Formula & Symmetry & Case & Theory & Remark & Result \\
\hline
lanthanum aluminate (LaAlO3) & Cm & Cr_Al & ML-r²SCAN with HSE06 band edges & further charges may be stable & (0/-) level relative to the valence band maximum 4.3 eV \\
Ba2SnO4(001) [I4/mmm]/Mo(100) [Im-3m] junction & - & - & ML-r²SCAN+rVV10 & this method failed a lab check & ideal work of separation (W_sep) 1.5 J/m² \\
(301) K2V2ZnPbO8 surface & P-421m & from the bulk band edges & ML-HSE06 & - & ionisation energy 6.9 eV \\
AlAs0.375P0.625–Zn0.1875Cd0.8125S heterointerface, coherently strained to (001)-oriented GaAs & - & - & ML-HSE06 + SOC & this method failed a lab check & conduction band offset (Zn0.1875Cd0.8125S relative to AlAs0.375P0.625) -0.5 eV \\
CuScO2(11-20) [P63/mmc] grown on MgS(100) [Fm-3m] & - & - & ML-r²SCAN+rVV10 with HSE06 band edges & - & valence band offset (CuScO2 relative to MgS) 0.0 eV \\
GaPO4(01−12) (berlinite type)–Ir(001) interface & - & - & ML-r²SCAN+rVV10 with HSE06 band edges & - & Schottky barrier to the conduction band 2.8 eV \\
(001) NaMgOF surface & Pnma & - & ML-r2SCAN & - & specific surface energy 0.8 J/m² \\
BGGSe (BaGa2GeSe6) & P1 & - & ML-HSE06 & - & estimated band gap 2.8 eV \\